| Compound | Space group | System | Functional | Result |
|---|---|---|---|---|
| orthorhombic Ag₂BeCS₄ | Pmn2₁ | calculated at 300 K | ML-DFT-r2SCAN | anharmonic phonon line width in % of frequency (heat-capacity-weighted average) 5.89 |
| orthorhombic Cd₂GeP₄ | Pnma | - | ML-DFT-HSE06 | refractive index anisotropy (Δn) 0.216 |
| tetragonal AgCd₂InS₄ | I4̄ | - | ML-r2SCAN+rVV10 shifted to the HSE06 gap | direct optical absorption coefficient α at λ = 589 nm 4.1 per μm |
| tetragonal CaNi₂AlS₄ | I4̄2m | - | ML-DFT-r2SCAN | density 3.50 g cm⁻³ |
| monoclinic Cs₄Rb₂UTe₂O₂F₁₆ (0 0 1) | C2 | - | ML-DFT-r2SCAN | predicted Eg,surf 3.09 eV |
| cubic Cs₂KBiF₆ | Fm3̄m | - | ML-DFT-HSE06 | predicted direct band gap with SOC 5.52 eV |
| monoclinic Ba₂Rh₂Sb | C2/c | - | ML-DFT-r2SCAN | reflectance at 550 nm 49.5 % |
| trigonal Au₆In₂Sb | P3̄m1 | - | ML-DFT-r2SCAN | interband imaginary permittivity ε″ at 0.75 eV 70 |